In0.375Al0.375Ga0.25As/Ga0.625In0.375P heterojunction grown on In0.375Al0.625As(001) by ML-HSE06 + SOC (remark: this method failed a lab check) -> valence band offset (In0.375Al0.375Ga0.25As relative to In0.375Ga0.625P) 0.06 eV